These calculated values have been blurred a little, so none is exact

bulk hexagonal BN, nearest-neighbour pair of the B vacancy and one Mg atom in place of a host B atom / approximate HSE06 (remark: Mg_B–v_B(-1) has rearranged away from the named sites; Mg_B–v_B(-2) may not be converged; Mg_B–v_B can rearrange into a lower defect) / transition level above valence band (-1/-2) 2.8 eV
C in Fd-3m, As on C's site next to Mg on C's site / approximate HSE06 / transition level for 0/-1 relative to the VBM 2.81 eV
bixbyite In2O3 in Ia-3, Al on In's site next to C on O's site / approximate HSE06 (remark: Al_In–C_O(+6) may not be converged) / transition level above valence band (+6/+4) 1.78 eV
wurtzite AlN, extra, interstitial nitrogen atom / approximate HSE06 / transition level above valence band (-1/-3) 5.56 eV